1. tetragonal hafnium manganese silicide HfMn2Si2(101) slab (I4/mmm, #139): ML-r2SCAN work function φ 4.02 eV
2. orthorhombic Mg2 S4 Si1 (Pnma, #62), sulfur self-interstitial: ML-r2SCAN with HSE06 band edges (remark: further charges may be stable) E(1+/0) - E_VBM 0.82 eV
3. trigonal HfSe2(0001)/loellingite FeAs2(101) interface, coincidence cell 3: ML-r2SCAN+rVV10 with HSE06 band edges valence band step from FeAs2 to HfSe2 -0.17 eV
4. In0.375Ga0.625As/In0.125Al0.125Ga0.75As0.9375Sb0.0625 on In0.25Ga0.75As(001): ML-HSE06 + spin-orbit coupling (remark: this method failed a lab check) valence band step from In0.125Al0.125Ga0.75As0.9375Sb0.0625 to In0.375Ga0.625As 0.02 eV